Rb₈Sr₆Lu₆PtTe₇O₄₂ (space group R3̄, rhombohedral) / ML-DFT-HSE06 / predicted band gap 3.76 eV
a-Si₀.₄₇Bi₀.₃₃Ca₀.₂O₁.₆₃₅ / ML-DFT-r2SCAN (remark: a learned potential made the glass) / dielectric constant κ (static) 11.9
P3̄m1 CaMg₂Bi₂ (0001)/C2/c YNbO₄ (010) / ML-r2SCAN+rVV10 with HSE06 band edges / valence band offset of the film with respect to the substrate 5.24 eV
P3̄m1 La₂O₃ (0001)/C2/m Hf₂Te (100) / ML-r2SCAN+rVV10 (remark: this method failed a lab check) / work of separation W_sep 1.28 J m-2
Rb₅Li₅AlGaTe₈ (space group C2/m, monoclinic), Cu atom occupying an Al lattice site (Cu_Al) / an ML model of the study of a defect (r2SCAN, against HSE06's band edges) (remark: further charges may be stable) / mid-gap defect formation energy in the most favourable chemical-potential limit 0.57 eV
VPdW2S8 (space group P42/mcm) / ML-HSE06+D3 / predicted band gap 0.29 eV
C₁₁H₁₄N₂O₅ (space group P2₁, monoclinic) / ML-DD-r2SCANH with spin-orbit coupling / predicted band gap 6.26 eV
Dy4Al3Ga12Rh12Au (space group P3m1) / ML-DFT-r2SCAN / heat of formation -0.85 eV/atom
(101̄1)-oriented CaCdO₂ surface (space group R3̄m, rhombohedral), from the bulk band edges / ML-DFT-HSE06 / ionization potential 5.12 eV
Fm3̄m Ir (111) contact on R3̄m B₆O (0001), fit 3 / ML-r2SCAN+rVV10 with HSE06 band edges (remark: this method failed a lab check) / Schottky barrier to the conduction band 0.78 eV
a-Si₀.₇Al₀.₂₄Ta₀.₀₆O₁.₉₁ / ML-DFT-r2SCAN (remark: a learned potential made the glass) / ΔEf -2.94 eV/atom
Sr₃Ir₈Ge₇As (space group P4mm, tetragonal) / ML-DFT-r2SCAN / bulk modulus B 120 GPa
amorphous Ga0.8Si0.2O1.16N0.29 on Si / ML-r2SCAN with hybrid band edges (remark: a learned potential made the glass; this method failed a lab check) / conduction band offset of the insulator with respect to the semiconductor -0.15 eV
(112̄0)-oriented Ba₃Ge₂Pt₆ surface (space group R3̄c, rhombohedral) / ML-DFT-r2SCAN / E_surf 0.80 J m-2
RbNa₂CrO₄ (space group I4̄2m, tetragonal) / ML-r2SCAN+U / predicted band gap 0.60 eV
NdMo₂SbO₉ (space group C2/c, monoclinic), Dy atom occupying a Mo lattice site (Dy_Mo), in the growth that favours it most / ML-r2SCAN with HSE06 band edges (remark: further charges may be stable) / defect formation energy E^f for a mid-gap Fermi level 4.27 eV
HfPdSb (space group P63/mmc) / ML-DFT-r2SCAN / bare plasma frequency ωpl 2.72 eV
AlKF₄ (space group Cmm2, orthorhombic) / ML-DFT-r2SCAN / hole effective mass mh* 9.5 m_e
SmW₂SbO₉ (space group C2/c, monoclinic) / ML-DFT-r2SCAN / heat of formation -2.49 eV/atom
Tc4InBi2As (space group P4/mmm), (201) surface / ML-r2SCAN+rVV10 / workfunction 4.34 eV
Fm3̄m LiBr (110)/C2/c SnNb₂O₆ (100) / ML-r2SCAN+rVV10 with HSE06 band edges / valence band offset of the film with respect to the substrate -0.99 eV
Rb₄Sn₂Te₇ (space group C2, monoclinic), Te antisite on the Rb site (Te_Rb) / ML-DFT-HSE06 (remark: further charges may be stable) / transition level ε(0/+) measured from the VBM 0.85 eV
LaAuSb₂ (space group I4/mmm, tetragonal), neutral Sb-site vacancy (V_Sb), Sb-rich / ML-r2SCAN+rVV10 / defect formation enthalpy ΔHf 1.04 eV
a-As₁₄Ge₃₉Sb₁₅Te₃₂ / ML-r2SCAN with HSE06's shift (remark: a learned potential made the glass; this method failed a lab check) / predicted Tauc gap energy ET 0.34 eV
Zn₄LaO₅ (space group Pmn2₁, orthorhombic) / ML-r2SCAN+U / heat of formation -2.06 eV/atom
Tl (0001)–1L GaTe interface / ML-r2SCAN+rVV10 / Wad (unrelaxed) 0.37 J m-2
N15H21Br3 (space group R3) / ML-r2SCAN+rVV10 / hole effective mass mh* 11.4 m_e
(001)-oriented Ba₃HgIn surface (space group Cmcm, orthorhombic) / ML-RPBE / E_ads(H) from RPBE -0.39 eV
TlLaGeS₄ (space group P2₁/m, monoclinic) / ML-DFT-HSE06 / predicted band gap 2.85 eV
Ca6Ga3FeS12 (space group C2) / ML-DFT-HSE06 / predicted band gap 2.40 eV
Mg₂ScN₂H (space group R3m, rhombohedral), Sc-site vacancy (V_Sc) / ML-DFT-HSE06 (remark: further charges may be stable) / transition level ε(0/+) measured from the VBM 0.89 eV
Sc₂CoAl₃ (space group P6₃/mmc, hexagonal) / ML-DFT-r2SCAN / bulk modulus B 107 GPa